triclinic SrCaMgCdP3 in P-1 by ML-r²SCAN -> static permittivity 16
Ti4Nb3Rh in Pmmm by ML-r²SCAN -> energy of formation -0.2 eV/atom
orthorhombic Rh2SnAs(1 1 0) slab in Pmn2_1 by ML-r²SCAN -> work function 4.7 eV
amorphous Ge42Te31Se27 by ML-r²SCAN+rVV10 (remark: a learned potential made the glass) -> formation energy 0.0 eV/atom
LiNpVO6 in P-1, (100) surface, from the bulk band edges by ML-r²SCAN -> ionization energy 7.1 eV
tetragonal Mg15ZnO16 in P4/mmm by ML-HSE -> electronic permittivity 3.0
rhombohedral Sr3V2O8(01-12) slab in R-3c by ML-r²SCAN -> surface energy 0.7 J/m2
amorphous 44TiO2-33ZrO2-23PbO (mol%) by ML-r²SCAN+rVV10 (remark: a learned potential made the glass) -> formation energy -3.1 eV/atom
F-43m CdSe (100) covered by F-43m CdS (100) by ML-r²SCAN+rVV10 with HSE06 band edges -> valence offset (film less substrate) -0.4 eV
monoclinic BaIn2O4 in P2_1/m, Gd substituting for Ba by ML-r²SCAN with HSE06 band edges (remark: further charges may be stable; 4f levels left out) -> transition level above valence band (+1/0) 3.7 eV
V-terminated V3Si (001)/K (110) interface by ML-r²SCAN+rVV10 (remark: this method failed a lab check) -> work of separation 1.1 J/m²
LaScO3–KNbxSb1−xO3 (x = 0.75) heterointerface on PrScO3(001) by an ML model of a dielectric-dependent hybrid+SOC (remark: this method failed a lab check) -> electron barrier from the first layer into the second -3.1 eV
trigonal Ti12Zn7Al2(0001) slab in P3 by an ML model of the study of adsorption in HSE06+D4 (starting from r²SCAN's structures) -> adsorption energy of N by HSE06+D4 -3.1 eV
orthorhombic Tl2NiO3 in Cmcm by ML-r²SCAN -> bulk modulus 55 GPa
a-Ge46Sb13Si10Se31 by ML-HSE (remark: a learned potential made the glass) -> estimated gap without tail states 1.5 eV
Rh, dilute Ge solute by ML-r²SCAN -> heat of solution from its element -0.8 eV
rhombohedral K2Na2WSe4S in R3 by ML-r²SCAN+rVV10 (remark: without LO-TO splitting) -> top optical phonon 399 cm-1
amorphous Sb29Ge16Ga10Se45 by ML-r²SCAN+D3 (remark: a learned potential made the glass) -> estimated gap without tail states 1.3 eV
rhombohedral InGaP2 in R3m, La substituting for In, in the growth that favours it most by ML-r²SCAN with HSE06 band edges (remark: further charges may be stable) -> formation energy with Fermi level in mid gap 2.3 eV
P-3m1 TiSe2 (0001)/P4_2/mmc PtS (101) interface by ML-r²SCAN+rVV10 with HSE06 band edges (remark: this method failed a lab check) -> electron barrier 1.1 eV
orthorhombic SmZrCrAg2S6 in Pmm2 by ML-r²SCAN -> energy of formation -1.3 eV/atom
Cs3CuTi2Sb6 in P1 by ML-r²SCAN -> energy of formation -0.5 eV/atom
InxGa1−xP (x = 0.3125)–AlxGa1−xAs (x = 0.9375) heterointerface on GaAs0.5P0.5(001) by ML-HSE06+SOC (remark: this method failed a lab check) -> hole barrier from the first layer into the second 0.0 eV
cubic PdScMn4 in F-43m by ML-r²SCAN -> plasma frequency 1.7 eV